- CaO–SiO2–Al2O3 glass (44.1 mol% CaO, 42.9 mol% SiO2, 13 mol% Al2O3): ML-r²SCAN+rVV10 (remark: a learned potential made the glass) formation energy -3.22 eV/atom
- ordered Ga0.25Al0.75As [No. 215], Mg substitutional on Ga: ML-HSE06 (remark: further charges may be stable) transition level above valence band (0/-1) 0.06 eV
- La0.37Si0.32Ca0.31O1.02N0.32 glass: ML-r²SCAN+rVV10 (remark: a learned potential made the glass) formation energy -2.92 eV/atom
- Mg4Nb2O9 [P-3c1]: ML-r²SCAN mean lattice thermal conductivity with one isotope of each element at 300 K by the Boltzmann equation in r2SCAN 7.5 W/(m K)
- Pt2CoV2 [P-3m1]: ML-r²SCAN predicted band gap 0.00 eV
- GeSeTe [No. 14], interstitial Te, in the growth that favours it most: ML-r²SCAN+rVV10 with HSE06 band edges (remark: further charges may be stable) formation energy with Fermi level in mid gap 1.06 eV
- Zn7In4Mo2N10 [No. 194]: ML-r²SCAN (remark: without LO-TO splitting) highest zone-center phonon 803 cm⁻¹
- ZrHf3 on amorphous ZrO2: ML-r²SCAN (remark: a learned potential made the glass) unrelaxed work of separation 4.36 J/m²
- NaW2O5(AsO4) [No. 19], Te substitutional on As, in the growth that favours it most: ML-r²SCAN with HSE06 band edges (remark: further charges may be stable) formation energy with Fermi level in mid gap 0.07 eV
- P4/mbm Hf3Si2(100) deposited on P-3m1 BaMg2As2(0001): ML-r²SCAN+rVV10 with HSE06 band edges (remark: this method failed a lab check) electron barrier 0.28 eV
- P63mc CdBr2(0001) [4H polytype] on top of P4mm PbTiO3(210): ML-r²SCAN+rVV10 with HSE06 band edges valence offset (film less substrate) -2.32 eV
- Pt(H) alloy at 550 K: ML-r²SCAN free energy of segregation to grain boundaries -0.14 eV
- F-43m ZnS(110) on top of Pnnm FeP2(010): ML-r²SCAN+rVV10 with HSE06 band edges valence offset (film less substrate) -0.64 eV
- La4AlSbN [No. 1]: ML-r²SCAN+rVV10 shear modulus 26.5 GPa
- BaMg9Au3 [No. 12], V_Au migration, path: the easiest: ML-r²SCAN on a learned potential's paths migration barrier 1.79 eV
- Ru3Pd [No. 123], (100) surface plane: an ML model of the study of adsorption in HSE06 (starting from r²SCAN's structures) adsorption energy of H by HSE06 -0.78 eV
- BaTi2O4 [No. 11]: ML-r²SCAN+U electron effective mass 2.05 electron masses
- Pm-3m AuZn(110) deposited on P63/mmc GaSe(0001): ML-r²SCAN+rVV10 with HSE06 band edges (remark: this method failed a lab check) electron barrier 0.72 eV
- zinc indium telluride (ZnIn2Te4) [No. 121], neutral Te vacancy, Te-rich: ML-r²SCAN+rVV10 formation energy 2.02 eV
- ZnFeGeO4 [No. 91], (110) surface plane, from the bulk band edges: ML-HSE06 ionization energy 5.50 eV
- film of CuZn on InGaAs2(001): ML-r²SCAN interface energy 0.92 J/m²
- SrCaZnP2 [No. 36], B substitutional on Sr: ML-HSE06 (remark: further charges may be stable) transition level above valence band (0/-1) 0.79 eV
- SrSnS3 [No. 62]: ML-r²SCAN (remark: without LO-TO splitting) highest zone-center phonon 340 cm⁻¹
- LiCa6Mg3As2N4 [No. 164], (10-10) surface plane: ML-r²SCAN surface energy 0.81 J/m²
- Sn(100) on Sr-ended SrVO3(001) (cubic perovskite structure): ML-r²SCAN+rVV10 (remark: this method failed a lab check) work of separation 0.73 J/m²
- Zr4C2Bi [No. 166], (10-14) surface plane: ML-r²SCAN adsorption energy of H by r2SCAN -1.19 eV
- Ta12As9S8 [No. 160], (11-20) surface plane: ML-r²SCAN+rVV10 work function 4.71 eV
- K4P3 [Pmma]: ML-r²SCAN formation energy -0.50 eV per atom
- SrNdAlGeO6 [No. 85], Sr_Nd + Nd_Sr antisite pair, charge: 0: ML-r²SCAN energy to exchange two nearby atoms 0.90 eV
- Si0.03125Ge0.875Sn0.09375/Ge grown on GaAs(110): ML-HSE06 with spin–orbit coupling (remark: this method failed a lab check) electron barrier from the first layer into the second 0.11 eV
- wurtzite-derived cadmium germanium nitride, Eu substitutional on Cd: ML-HSE06 (remark: further charges may be stable) transition level above valence band (+1/0) 1.29 eV
- CuNiSbS4 [No. 74], Ni_Sb + Sb_Ni antisite pair, charge: 0: ML-r²SCAN energy to exchange two nearby atoms 1.07 eV